Machine-learning estimates, not calculations

Formula  Symmetry  Case  Method  Result
diamond cubic Si  Fd-3m  Ag on Si's site next to Zn on Si's site  ML-DFT-HSE06  E_bind (EF at midgap, > 0 is attractive) 1.69 eV
HfZrO4  Pc, No. 7  (V_Hf + Al_Zr) complex, an ordered alloy  estimated DFT-HSE06  E_bind (neutral pair from neutral constituents, > 0 is attractive) 1.02 eV
monoclinic ZrO2  P21/c  Ta on Zr's site next to Ta on Zr's site  ML-predicted DFT-HSE06  E_bind (neutral pair from neutral constituents, > 0 is attractive) 0.16 eV
monoclinic HfO2  P21/c, No. 14  (C_i + Br_O) complex  estimated DFT-HSE06  E_bind ((Br_O–C_i)⁺⁵ formed from Br_O⁺¹ + C_i⁺⁴, > 0 is attractive) -0.52 eV
alpha-Al2O3  R-3c  F on O's site next to interstitial Al  estimated DFT-HSE06  E_bind (EF at midgap, > 0 is attractive) -1.2 eV
zincblende SiGe  F-43m, No. 216  (O_Si + B_Si) complex, an ordered alloy  ML-DFT-HSE06  E_bind (neutral pair from neutral constituents, > 0 is attractive) 0.84 eV
bixbyite In2O3  Ia-3, No. 206  (Sn_In + Sb_In) complex  estimated DFT-HSE06  E_bind (neutral pair from neutral constituents, > 0 is attractive) -0.7 eV
MgO  -  (Sc_Mg + Fe_Mg) complex  ML-predicted DFT-HSE06  E_bind (EF at the VBM, > 0 is attractive) -0.89 eV
h-BN  P63/mmc, No. 194  (Re_B + Mg_B) complex  ML-predicted DFT-HSE06  E_bind ((Mg_B–Re_B)⁻¹ formed from Mg_B⁻¹ + Re_B⁰, > 0 is attractive) 0.92 eV
4H-SiC  P63mc  F on C's site next to interstitial K  surrogate DFT-HSE06  E_bind (neutral pair from neutral constituents, > 0 is attractive) 2.04 eV
GaSb  -  (Ba_Ga + As_Ga) complex  ML-predicted DFT-HSE06  E_bind ((As_Ga–Ba_Ga)⁻¹ formed from As_Ga⁰ + Ba_Ga⁻¹, > 0 is attractive) 0.25 eV
Ge  -  (Sn_Ge + Be_Ge) complex  surrogate DFT-HSE06  E_bind (neutral pair from neutral constituents, > 0 is attractive) 0.01 eV
cassiterite (SnO2)  -  (K_i + Cr_i) complex  surrogate DFT-HSE06  E_bind ((Cr_i–K_i)⁺⁴ formed from Cr_i⁺³ + K_i⁺¹, > 0 is attractive) -0.9 eV
β-Ga2O3  C2/m, No. 12  (V_Ga + Ba_Ga) complex  surrogate DFT-HSE06  E_bind ((Ba_Ga–V_Ga)⁻³ formed from Ba_Ga⁻¹ + V_Ga⁻², > 0 is attractive) 0.54 eV
AlN  -  (Fe_Al + As_N) complex  ML-DFT-HSE06  E_bind ((As_N–Fe_Al)⁺¹ formed from As_N⁺¹ + Fe_Al⁰, > 0 is attractive) 1.16 eV
alpha-quartz GeO2  -  (Si_Ge + B_Ge) complex  ML-estimated DFT-HSE06  E_bind (EF at the CBM, > 0 is attractive) -0.13 eV